Source of all values: a machine-learned model estimating the named method's output, not calculations or measurements. Some random noise has been added.

If you need the work of separation (relaxed separated slabs minus the joined interface, per unit area, with the impurity on its preferred side) for Cr (110) on rock salt-structured TaN (001) with an amount of N equivalent to 1/2 ML between them (remark: not checked against measurements), ML-estimated r2SCAN meta-GGA gives about 3.4 J m-2.
Result for a pair of adjacent defects in 1L MoSe2 comprising Li at a site normally held by Mo and a single Ru adatom (remark: all defects neutral), ML-estimated HSE06 hybrid DFT level, binding energy: about 3.98 eV.
With exchange and correlation described by ML-estimated r2SCAN+rVV10, the separation energy per unit area (after relaxation, impurity kept on the side that minimizes the energy) for an overlayer of Ag (111) on Si-terminated V3Si (111) with 12.4 C atoms per square nanometre at the buried interface (remark: this method has passed no lab check, and failed one on pairs that react) is 1.3 J m-2.
Question: For the As-on-Si substitution in the interfacial region of CuAl/Si (001) (remark: an idealized interface), what is the segregation energy (negative when the best interface site is more stable than a site inside the semiconductor) in ML-estimated r2SCAN meta-GGA? Answer: -0.8 eV.
For a complex of a carbon dopant on an oxygen site and an aluminum self-interstitial (C_O–Al_i) in alpha-Al2O3, the ML-estimated HSE06 hybrid DFT binding energy (positive if they attract) (between neutral defects) is about 7.11 eV.
At the ML-estimated HSE06 hybrid DFT level, the complex binding energy for neutral pair from neutral constituents (energy released on pairing) for a missing gallium atom neighboring a niobium interstitial defect in GaP is about 5.1 eV.
